Machine-learning estimates, not calculations

SiC (P63mc), In(i) with charge 0, 4H; estimated HSE06; diffusion barrier 1.92 eV
monoclinic Ga2O3, complex of an extra, interstitial C atom and an extra, interstitial Cu atom; ML-predicted HSE06; defect-pair binding energy for C_i(+1) + Cu_i(+1) → C_i–Cu_i(+2) -0.06 eV
ZrO2 (P42/nmc), +1 state of the K interstitial, tetragonal; ML-r2SCAN; activation energy for migration 1.62 eV
theta-Al2O3, Ag_Al substitution next to substitutional lanthanum on the aluminum sublattice; ML-estimated HSE06 (remark: shallow levels aren't counted); transition level above valence band (-1/-2) 2.46 eV
diamond cubic Si, Bi occupying one Si site as a nearest neighbour of Mn at an interstitial site; surrogate HSE06 (remark: shallow levels aren't counted); +1/0 charge-state transition energy above the VBM 0.83 eV
HfZrO4 (Pc), first-neighbour pair formed by Sc occupying one Zr site and I substituting for O, an ordered alloy; estimated HSE06; reaction energy gain for I_O(+1) + Sc_Zr(-1) → I_O–Sc_Zr(0) 0.59 eV
wurtzite AlN, Na at an interstitial site with the C_N substitutional defect as its nearest neighbour; ML-predicted HSE06; binding energy of the complex formed via C_N(0) + Na_i(+1) → C_N–Na_i(+1) 0.41 eV
monoclinic HfO2, nitrogen at an oxygen site beside nitrogen at an oxygen site; ML-predicted HSE06 (remark: shallow levels aren't counted); E_C − ε(+3/+2) 3.66 eV
wurtzite GaN (P63mc), complex of molybdenum replacing a gallium atom and a potassium atom at an interstitial site; ML-HSE06 (remark: shallow levels aren't counted); location of ε(+2/+1) above the valence band edge 1.96 eV
ZB GaAs, Ti on the Ga site beside Si on the As site; estimated HSE06; binding energy (positive if they attract) (Si_As(-1) + Ti_Ga(+1) → Si_As–Ti_Ga(0)) 0.5 eV
BN (F-43m), nearest-neighbour configuration of F at a site normally held by N and substitutional F on the N site; ML-estimated HSE06 (remark: shallow levels aren't counted); transition level for 0/-2 relative to the VBM 5.45 eV